Predictions of a model fitted to DFT for known or invented materials.

Formula	Symmetry	Case	Method	Remark	Defect formation energy E^f for a mid-gap Fermi level [eV]
SrLaCuS3	Pnma	Cu_{i} center, growth conditions most conducive to defect formation	ML-r2SCAN with HSE06 band edges	further charges may be stable	0.76
BaZnSn2As4	I-4	V_{Sn} center, growth conditions most conducive to defect formation	ML-r2SCAN+rVV10 with HSE06 band edges	further charges may be stable	1.22
C10H12O3N2	P1	S on O's site, in the growth that favours it most	ML-r2SCAN with HSE06 band edges	further charges may be stable	0.47
Ca3ZnO4	Cmmm	Zn on Ca's site, in the growth that favours it most	ML-r2SCAN with HSE06 band edges	further charges may be stable	0.20